# Output of a DFT surrogate for materials that may not exist

CaCsF<sub>6</sub> in R-3, no. 148, at 300 K by ML-r2SCAN+U => isotopically pure lattice thermal conductivity 1.09 W/(m K)
K2BiNbO6 in Fm-3m by ML-r2SCAN => electronic permittivity 5.85
Sn<sub>11</sub>RuO<sub>24</sub> in Pnma, no. 62 by ML-HSE06 => predicted band gap 1.99 eV
Fe(100) contact to MoSi<sub>2</sub>N<sub>4</sub> monolayer by ML-r2SCAN+rVV10 with HSE06 band edges (remark: this method failed a lab check) => electron barrier -0.09 eV